Estimates for ideal, clean interfaces

Crystal; Method; Remark; Work of separation [J/m²]
Pm-3m FeNi3 (111)/F-43m BeS (110) interface; surrogate r2SCAN+rVV10; this method failed a lab check: work of separation; 1.42
Fm-3m Ir(110) on P-4m2 AlInP2(112) [zincblende (110)]; surrogate r2SCAN+rVV10; this method failed a lab check: work of separation; 3.26
Im-3m V (110)/P63mc GaN (11-20) interface; surrogate r2SCAN+rVV10; this method failed a lab check: work of separation; 3.54
Cmcm YGe3 (001)/R-3m KHoS2 (0001) interface; surrogate r2SCAN+rVV10; this method failed a lab check: work of separation; 0.29
P63/mmc Os(0001) on P-3m1 Ag2F(01-11); surrogate r2SCAN+rVV10; -; 2.43
R-3m PtTe (0001)/Pm-3m SrTiO3 (110) interface; surrogate r2SCAN+rVV10; this method failed a lab check: work of separation; 0.38
I4/mmm La2BiO2 (103)/Fd-3m Si (110) interface; surrogate r2SCAN+rVV10; this method failed a lab check: work of separation; 1.66
Pnma LaRhO3(110) on Pm-3m SrMnO3(111); surrogate r2SCAN+rVV10; -; 2.29
Pm-3m Ti3AlN (111)/I4/mmm Pt2Si (100) interface; surrogate r2SCAN+rVV10; -; 4.07
Pm-3m TmAu(110) on P4mm BaTiO3(100); surrogate r2SCAN+rVV10; this method failed a lab check: work of separation; 2.55
P63/mmc Hf(0001) on Pnma SrCaSi(001); surrogate r2SCAN+rVV10; this method failed a lab check: work of separation; 1.82
Cmcm NiB (010)/I-42d AgInSe2 (110) interface; surrogate r2SCAN+rVV10; this method failed a lab check: work of separation; 1.03
P4/mmm BaNb4O6(100) on P63/mmc Hf2S(0001); surrogate r2SCAN+rVV10; -; 3.47
P63/mmc Ru (10-11)/Immm Na2PtO2 (011) interface; surrogate r2SCAN+rVV10; this method failed a lab check: work of separation; 0.89
Pm-3m BaSnO3 (100)/Cmce LaOS (111) interface; surrogate r2SCAN+rVV10; -; 1.67
Pa-3 PdAs2 (110)/Pnnm CuSe2 (010) interface; surrogate r2SCAN+rVV10; -; 0.74